A Si-for-Al substitution in AgCd2AlS4 (space group I-42m) was studied in ML-HSE06 (remark: further charges may be stable), where its (+1/0) charge transition level above the VBM equals 2.5 eV.
Within ML-r2SCAN, amorphous Ti0.53Mg0.27Si0.2OxNy (N/(N+O) = 0.21) (remark: a learned potential made the glass) is found to have a per-atom formation energy of -2.5 eV/atom.
Within ML-r²SCAN+rVV10, amorphous Si61Sr29P5K5 oxide (remark: a learned potential made the glass) is found to have an energy of formation ΔEf of -3.1 eV/atom.
Within ML-r²SCAN+rVV10, cubic GeTe(100) on top of CaSb2O6(11-20) (remark: this method failed a lab check) is found to have a work of separation of 1.1 J/m2.
Within ML-r²SCAN+rVV10, amorphous Si81Nb19 oxynitride with 21% N (remark: a learned potential made the glass) is found to have an energy of formation ΔEf of -2.5 eV/atom.
MgNb2AsO6 (space group Cm) was studied in ML-r²SCAN, quasi-harmonic to first order, where its r²SCAN orientation-averaged coefficient of linear thermal expansion at 300 K equals 5 ×10⁻⁶ K⁻¹.
Within ML-r²SCAN with HSE06 band edges, a Ta2B/Si(111) Schottky contact, with interfacial Sn (remark: this method failed a lab check) is found to have an n-type SBH of 0.4 eV.
Within ML-HSE06+SOC, In0.3125Al0.4375Ga0.25P/Zn0.5Cd0.1875Mg0.3125Te on InP(001) (remark: this method failed a lab check) is found to have a VBO (first layer − the second layer) of -0.4 eV.